K2TlYTe4 in I-42m was studied in ML-r2SCAN, where its r2SCAN gap without the coupling equals 0.9 eV. TiTl2F6 in R-3m, rhombohedral was studied in ML-r2SCAN, where its r2SCAN gap without the coupling equals 4.0 eV. Within ML-r2SCAN, TcTl12HfI20 in R3, rhombohedral is found to have a r2SCAN gap without the coupling of 1.6 eV. Within ML-r2SCAN, AlAcLi2S4 in Ama2, orthorhombic is found to have a r2SCAN gap without the coupling of 3.1 eV. CsIrZrF6 in P312 was studied in ML-r2SCAN, where its r2SCAN gap without the coupling equals 2.6 eV. C5H13NO in P212121, orthorhombic was studied in ML-r2SCAN, where its r2SCAN gap without the coupling equals 5.8 eV. Within ML-r2SCAN, NaFrS in P4/nmm, tetragonal is found to have a r2SCAN gap without the coupling of 2.7 eV. Ga(HF2)F4 in C2 was studied in ML-r2SCAN, where its r2SCAN gap without the coupling equals 5.9 eV. Within ML-r2SCAN, RbCeO(PO4) in C2/c is found to have a r2SCAN gap without the coupling of 2.1 eV. Within ML-r2SCAN, ZrMgY2O6 in R-3, rhombohedral is found to have a r2SCAN gap without the coupling of 5.0 eV. PaYbO4 in P4/mmm, tetragonal was studied in ML-r2SCAN, where its r2SCAN gap without the coupling equals 0.8 eV. BaHgO2 in P6322 was studied in ML-r2SCAN, where its r2SCAN gap without the coupling equals 2.8 eV. Rb2SeI2F4 in I4/m, tetragonal was studied in ML-r2SCAN, where its r2SCAN gap without the coupling equals 2.3 eV. OsCl in R-3m, rhombohedral was studied in ML-r2SCAN, where its r2SCAN gap without the coupling equals 0.4 eV. BeHg2Te3 in Imm2, orthorhombic was studied in ML-r2SCAN, where its r2SCAN gap without the coupling equals 0.6 eV. Within ML-r2SCAN, BaZr(PO4)2 in P-3 is found to have a r2SCAN gap without the coupling of 5.0 eV.